Al3Ga2As3Se3O12 in P2 by ML-r²SCAN => static dielectric constant 6.9
LuInO3 in P63cm by ML-PBE0 => static dielectric constant 12.6
Na2Mg2VIn2GaO10 in P-1 by ML-r²SCAN => static dielectric constant 14.0
UTeO6 in P21 by ML-r2SCAN+U => static dielectric constant 13.8
AgPtSO in P1 by ML-r²SCAN => static dielectric constant 19.6
monoclinic CoAs2 by ML-r²SCAN => static dielectric constant 36.5
NdMgB3O7 in P2/c by ML-r²SCAN => static dielectric constant 10.7
CaSn2N2 in R-3m by ML-r²SCAN => static dielectric constant 19.1
Y2CaO4 in Pnma by ML-r²SCAN => static dielectric constant 22.2
CuGaGe2P4 in I-42m by ML-HSE06+D3 => static dielectric constant 12.8
PbRhO2Cl in Cmcm by ML-r²SCAN => static dielectric constant 19.9
LiAuF5 in P-1 by ML-r²SCAN => static dielectric constant 5.55
CaGeS3 in Ia-3 by ML-r²SCAN => static dielectric constant 10.2
CrI2 in C2/m by ML-r2SCAN+U+rVV10 and HSE06 => static dielectric constant 6.7
ScYCO in P63mc by ML-r²SCAN => static dielectric constant 37.6
Mg2CrGa3S2O14 in Pnnm by ML-r2SCAN, with HSE06's ε∞ => static dielectric constant 7.3
SrLuYO4 in P-6 by ML-HSE06 => static dielectric constant 20.1
Ba9Ni7O21 in R-3c by ML-r2SCAN+U and HSE06 => static dielectric constant 16.6
CBS3 in P21/c by ML-HSE06 => static dielectric constant 4.82
LaY3Cu4S4O4 in P-1 by ML-r²SCAN => static dielectric constant 18.6
Sr4P2Te in I-42d by ML-r2SCAN and r2SCAN+rVV10 => static dielectric constant 16.9
C16H17N5O2 in Cc by ML-r²SCAN => static dielectric constant 4.05
CsCu3Se2 in P-3m1 by ML-r2SCAN and r2SCAN+rVV10 => static dielectric constant 7.0
CdMnS2 in P-4m2 by ML-r2SCAN+U+rVV10 and HSE06 => static dielectric constant 8.0
Rb3ZnH5 in I4/mcm by ML-r²SCAN => static dielectric constant 8.0
ZnGeF6 in P-1 by ML-r2SCAN+U and HSE06 => static dielectric constant 5.95
NbO(PO4) in Cmc21 by ML-r²SCAN => static dielectric constant 15.2
CrSn2F6 in P-1 by ML-r2SCAN+U+rVV10 and HSE06 => static dielectric constant 11.0
Sr3GeO4 in P1 by ML-r²SCAN => static dielectric constant 15.1
C8H16Au2O8Al in C2/m by ML-r2SCAN and r2SCAN+rVV10 => static dielectric constant 4.05
Y(SeO4)F in C2/m by ML-r²SCAN => static dielectric constant 7.3
Zn2TaN3 in C2/c by ML-r²SCAN => static dielectric constant 18.2